ML estimates for possibly hypothetical materials (not first-principles results).

- amorphous Au51Bi29Sr20 oxide: ML-r²SCAN with HSE06's shift (remark: a learned potential made the glass; this method failed a lab check) predicted Eg (Tauc) 2.98 eV
- a-LaSiPOx (La:Si:P = 49:43:8): ML-r²SCAN with HSE06's shift (remark: a learned potential made the glass; this method failed a lab check) predicted Eg (Tauc) 6.30 eV